# Output of a DFT surrogate for real and hypothetical materials (not simulated directly)

crystal, theory, remark, work of separation [J/m²]
Tl (0001) on a S-terminated Ti2SC (0001) substrate, ML-r²SCAN+rVV10, this method failed a lab check, 1.1